Estimated by a model fitted to DFT

crystal, method, ideal work of separation [J/m2]
film of Ca4Bi2O (001) on CdO (100), ML-r²SCAN+rVV10, 1.2
film of TaC (100) on Cu3Ge (001), ML-r²SCAN+rVV10, 1.9